Learned estimates of DFT results for known or invented materials (not first-principles results)

LiAc2HoCu2Te6 (space group P-1) was studied in ML-DFT (r2SCAN), where its electron mass (along c) equals 0.56 m_e. ordered Cs1.5K1.5TlCl4 (space group I4/mmm) was studied in ML-r²SCAN+rVV10, where its density equals 3.52 g/cm³.